Sn$_{2}$HfS$_{4}$ [P1] by ML-r2SCAN meta-GGA → r2SCAN E$_{g}$ w/o SOC 1.0 eV
La$_{3}$Bi$_{5}$O$_{12}$ [C2/m] by ML-r2SCAN meta-GGA → r2SCAN E$_{g}$ w/o SOC 2.8 eV
C$_{10}$H$_{10}$N$_{2}$S$_{6}$Mg [C2/c] by ML-r2SCAN meta-GGA → r2SCAN E$_{g}$ w/o SOC 2.5 eV
C$_{16}$H$_{28}$K$_{2}$F$_{6}$P$_{2}$Pd [P-1] by ML-r2SCAN meta-GGA → r2SCAN E$_{g}$ w/o SOC 3.1 eV
LiCuGe$_{2}$S$_{4}$ [R3c] by ML-r2SCAN meta-GGA → r2SCAN E$_{g}$ w/o SOC 0.9 eV
CsKSiTe$_{2}$S [P-1] by ML-r2SCAN meta-GGA → r2SCAN E$_{g}$ w/o SOC 2.2 eV
PtSiAs [Pbca] by ML-r2SCAN meta-GGA → r2SCAN E$_{g}$ w/o SOC 0.3 eV
KBeInF$_{6}$ [P2$_{1}$/m] by ML-r2SCAN meta-GGA → r2SCAN E$_{g}$ w/o SOC 6.0 eV
KNbOI$_{4}$ [C2] by ML-r2SCAN meta-GGA → r2SCAN E$_{g}$ w/o SOC 1.0 eV
BePa$_{2}$O$_{6}$ [P-3m1] by ML-r2SCAN meta-GGA → r2SCAN E$_{g}$ w/o SOC 2.9 eV
Ca$_{3}$GeN$_{3}$H [C2/c] by ML-r2SCAN meta-GGA → r2SCAN E$_{g}$ w/o SOC 2.8 eV
La7Th2P7PdSe32 [R-3m] by ML-r2SCAN meta-GGA → r2SCAN E$_{g}$ w/o SOC 1.1 eV